Estimated by a model fitted to DFT

{"formula": "B4 zinc oxide", "case": "Ba–Cu defect pair (Ba_{Zn}–Cu_{i})", "xc": "ML-estimated HSE06", "binding energy (positive if they attract) (Ba_Zn(0) + Cu_i(+1) → Ba_Zn–Cu_i(+1)) [eV]": 0.15}
{"formula": "rutile TiO2", "sg": "P42/mnm", "case": "Al on Ti's site next to interstitial Co", "xc": "surrogate HSE06", "binding energy (positive if they attract) (between neutral defects) [eV]": 3.06}
{"formula": "cubic carbon", "sg": "#227", "case": "Au–N defect pair (Au_{C}–N_{C})", "xc": "ML-HSE06", "remark": "shallow levels aren't counted", "transition level above valence band (0/-1) [eV]": 2.6}
{"formula": "α-alumina", "case": "B–C defect pair (B_{Al}–C_{O})", "xc": "estimated HSE06", "remark": "shallow levels aren't counted", "transition level above valence band (+3/+2) [eV]": 2.42}
{"formula": "La2O3", "sg": "P-3m1", "case": "Pd migration by the interstitial mechanism, hexagonal, charge +3", "xc": "surrogate HSE06", "migration barrier [eV]": 1.26}
{"formula": "4H-SiC", "sg": "P63mc", "case": "Fe on C's site next to Zn on Si's site", "xc": "ML-predicted HSE06", "remark": "shallow levels aren't counted", "transition level above valence band (+1/0) [eV]": 0.36}
{"formula": "orthorhombic hafnium oxide", "sg": "#29", "case": "Ag–Be defect pair (Ag_{Hf}–Be_{Hf})", "xc": "surrogate HSE06", "binding energy (positive if they attract) (Ag_Hf(0) + Be_Hf(+1) → Ag_Hf–Be_Hf(+1)) [eV]": 1.38}
{"formula": "rhombohedral LaAlO3", "sg": "R-3c", "case": "Fe on La's site next to Ti on Al's site", "xc": "ML-estimated HSE06", "binding energy (positive if they attract) (Fe_La(-3) + Ti_Al(0) → Fe_La–Ti_Al(-3)) [eV]": 0.31}